Surrogate-model predictions

estimated r2SCAN run on HfO2 (P21/c), P migration by the interstitial mechanism, monoclinic, charge +1 finished: migration barrier = 2.33 eV
ML-HSE06 run on bulk 2H-tungsten(IV) selenide, Ti_i diffusion, singly positive finished: migration barrier = 1.65 eV
surrogate r2SCAN run on rutile germanium oxide, Co_i diffusion, triply positive finished: migration barrier = 2.13 eV
ML-r2SCAN run on MoS2 (P63/mmc), W migration by the interstitial mechanism, bulk 2H, charge +2 finished: migration barrier = 1.3 eV
ML-r2SCAN run on BAs (F-43m), Ti migration by the interstitial mechanism, zinc-blende, charge +3 finished: migration barrier = 2.59 eV
estimated r2SCAN run on wurtzite gallium mononitride, migration of the Ni_Ga–V_Ga pair, doubly negative finished: migration barrier = 2.23 eV
ML-predicted r2SCAN run on rutile tin(IV) oxide, Br_i diffusion, triply positive finished: migration barrier = 1.17 eV
surrogate r2SCAN run on zinc-blende indium monophosphide, He_i diffusion, net charge 0 finished: migration barrier = 0.8 eV
ML-r2SCAN run on zinc-blende ZnS, migration of the N_S–V_S pair, singly positive finished: migration barrier = 1.99 eV
ML-estimated HSE06 run on MgO (Fm-3m), Na migration by the interstitial mechanism, rock-salt, charge +1 finished: migration barrier = 1.07 eV
ML-predicted r2SCAN run on diamond-cubic germanium, migration of the Y_Ge–V_Ge pair, net charge 0 finished: migration barrier = 1.92 eV
surrogate r2SCAN run on zinc-blende boron nitride, Ge_i diffusion, net charge 0 finished: migration barrier = 1.52 eV
surrogate r2SCAN run on zircon-type hafnium(IV) silicate, interstitial vanadium diffusion, net charge +5 finished: migration barrier = 1.12 eV
ML-HSE06 run on wurtzite beryllium monoxide, P_i diffusion, singly negative finished: migration barrier = 1.52 eV
ML-r2SCAN run on hexagonal lanthanum(III) oxide, As_i diffusion, net charge +5 finished: migration barrier = 1.99 eV
ML-predicted r2SCAN run on zinc-blende cadmium(II) telluride, Br_i diffusion, singly negative finished: migration barrier = 0.85 eV
ML-estimated HSE06 run on wurtzite zinc monoxide, In_i diffusion, singly positive finished: migration barrier = 0.92 eV
ML-estimated HSE06 run on zircon-type ZrSiO4, interstitial vanadium diffusion, singly positive finished: migration barrier = 0.74 eV
ML-estimated r2SCAN run on tetragonal zirconium oxide, Ta_i diffusion, net charge +5 finished: migration barrier = 2.86 eV
ML-r2SCAN run on ZnTe (F-43m), Sn migration by the interstitial mechanism, zinc-blende, charge +2 finished: migration barrier = 1.05 eV
ML-estimated HSE06 run on 3C-carborundum, migration of the Cd_Si–V_Si pair, net charge -4 finished: migration barrier = 3.98 eV
ML-r2SCAN run on zinc-blende ZnSe, I_i diffusion, singly negative finished: migration barrier = 0.98 eV
ML-r2SCAN run on bixbyite indium sesquioxide, W_i diffusion, net charge +6 finished: migration barrier = 1.79 eV
surrogate r2SCAN run on wurtzite aluminium nitride, Ge_i diffusion, doubly positive finished: migration barrier = 1.05 eV